compound & space group & theory & conduction-band spin splitting [meV] \\
\hline
RbC$_{4}$N$_{3}$ & P$\bar{1}$ & ML-r²SCAN with spin–orbit coupling & 0 \\
ordered Sn$_{0.5}$Si$_{0.5}$F$_{3}$ & C2/c & ML-r²SCAN with spin–orbit coupling & 0 \\
Ga$_{2}$Te$_{9}$RuSe$_{36}$ & Pm & ML-r²SCAN with spin–orbit coupling & 12 \\
HfRaSc$_{2}$O$_{6}$ & R3 & ML-r²SCAN with spin–orbit coupling & 6 \\
AgSrSBr & R$\bar{3}$m & ML-r²SCAN with spin–orbit coupling & 0 \\
Lu$_{3}$O$_{4}$F & C2/m & ML-r²SCAN with spin–orbit coupling & 0 \\
RbGeSb & R3m & ML-r²SCAN with spin–orbit coupling & 22 \\
Rb2GaAlSn4 & Cc & ML-r²SCAN with spin–orbit coupling & 9 \\
NbCs$_{3}$S$_{4}$ & I$\bar{4}$3m & ML-r²SCAN with spin–orbit coupling & 0 \\
Bi$_{6}$TmSr$_{3}$P$_{11}$ & P6$_{3}$/mmc & ML-r²SCAN with spin–orbit coupling & 0 \\
Bi$_{2}$CdSe$_{2}$Te$_{2}$ & C2 & ML-r²SCAN with spin–orbit coupling & 109 \\
K3 Na2 Po2 Rb1 Te1 & C2/m, No. 12 & ML-r²SCAN with spin–orbit coupling & 0 \\
AlLiNaRbH$_{6}$ & R$\bar{3}$ & ML-r²SCAN with spin–orbit coupling & 0 \\
AlLiRb$_{3}$ClO$_{6}$ & I4$_{1}$/amd & ML-r²SCAN with spin–orbit coupling & 0 \\
Cs2Rb4Ni6Pt3S12 & Fmmm & ML-r²SCAN with spin–orbit coupling & 0 \\
GaInMg$_{2}$Te$_{2}$Se$_{2}$ & C2 & ML-r²SCAN with spin–orbit coupling & 1 \\